Machine-learning estimates, not calculations

{"formula": "monoclinic HfO2", "sg": "P21/c", "case": "Mo on the Hf sublattice immediately neighbouring S on the O sublattice", "xc": "surrogate HSE06", "remark": "shallow levels aren't counted", "ε(+4/+2) − E_V [eV]": 1.43}
{"formula": "Y2O3", "sg": "Ia-3", "case": "Te_O–V_O pair in the 0 charge state, bixbyite", "xc": "ML-estimated HSE06", "migration barrier [eV]": 3.27}
{"formula": "wurtzite GaN", "sg": "P63mc", "case": "sulfur in place of one nitrogen atom next to a vacant nitrogen site", "xc": "ML-HSE06", "remark": "shallow levels aren't counted", "+2/+1 thermodynamic level (from VBM) [eV]": 2.43}
{"formula": "α-quartz SiO2", "case": "complex of interstitial C and an extra, interstitial O atom", "xc": "ML-estimated HSE06", "association energy for C_i(-2) + O_i(-2) → C_i–O_i(-4) [eV]": -1.66}
{"formula": "InGaZnO4", "sg": "P2/m", "case": "1NN complex of N at an interstitial site with Ti occupying one In site, an ordered alloy", "xc": "ML-predicted HSE06", "remark": "shallow levels aren't counted", "E(+2/+1) − E_VBM [eV]": 1.27}
{"formula": "monoclinic ZrO2", "case": "single Be interstitial directly beside the N_O substitutional defect", "xc": "ML-HSE06", "binding energy of the pair in charge state +7 [eV]": -1.11}
{"formula": "α-Al2O3", "case": "Li occupying one Al site next to the Al vacancy", "xc": "ML-HSE06", "remark": "shallow levels aren't counted", "E_C − ε(-3/-4) [eV]": 5.55}
{"formula": "zinc-blende GaSb", "case": "O on Sb's site next to interstitial Mn", "xc": "surrogate HSE06", "complex binding energy, O_Sb(-1) + Mn_i(+1) → O_Sb–Mn_i(0) [eV]": 1.12}